# Surrogate-model predictions for known or invented materials (not first-principles results)

Crystal	Functional	Remark	Electron barrier from the first layer into the second [eV]
Hg0.4375Mg0.5625Te/InSb, strained to InSb (001)	ML-HSE06 + spin-orbit coupling	this method failed a lab check	-0.5